Machine-learning estimates, not calculations

| Formula | Theory | Remark | Result |
|---|---|---|---|
| NaMgF3 (010)/AlP (110) stack | surrogate r²SCAN+rVV10 | - | work per unit area to separate the interface into two free surfaces 0.75 J/m² |
| GeAsSe (001)/CsCuO (100) stack | surrogate r²SCAN+rVV10 | - | work per unit area to separate the interface into two free surfaces 0.47 J/m² |
| CaIn2P2 (0001)/NaInSe2 (10-11) stack | surrogate r²SCAN+rVV10 | - | work per unit area to separate the interface into two free surfaces 1.15 J/m² |
| LaCd (100)/SiC (100) (F-43m) stack | surrogate r²SCAN+rVV10 | this method failed a lab check: work of separation | work per unit area to separate the interface into two free surfaces 4.31 J/m² |
| BeTe (111)B/CaMg2Sb2 (0001) stack | surrogate r²SCAN+rVV10 | - | work per unit area to separate the interface into two free surfaces 0.9 J/m² |
| LaOF (001)/cubic CdS (110) stack | surrogate r²SCAN+rVV10 | - | work per unit area to separate the interface into two free surfaces 0.75 J/m² |
| Ag (110)/CoO (100) stack | surrogate r²SCAN+rVV10 | this method failed a lab check: work of separation | work per unit area to separate the interface into two free surfaces 1.22 J/m² |
| Pnma Ni2Si(100) on P4/ncc Sr3SiO5(100) | surrogate r²SCAN+rVV10 | this method failed a lab check: work of separation | work per unit area to separate the interface into two free surfaces 1.17 J/m² |
| TiAl (101) bonded to Zr-terminated CaZrO3 (010) | surrogate r²SCAN+rVV10 | this method failed a lab check: a work of adhesion's change between two substrates | reversible work per unit area to separate the interface into two free surfaces 1.85 J/m² |
| TaRu (110)/Ag (100) stack | surrogate r²SCAN+rVV10 | - | work per unit area to separate the interface into two free surfaces 2.95 J/m² |
| I4/m Ti4O5(001) on Pm-3m AuZn(100) | surrogate r²SCAN+rVV10 | - | work per unit area to separate the interface into two free surfaces 1.81 J/m² |
| BaAgSb (0001)/rhombohedral Al2O3 (0001) stack | surrogate r²SCAN+rVV10 | - | work per unit area to separate the interface into two free surfaces 1.35 J/m² |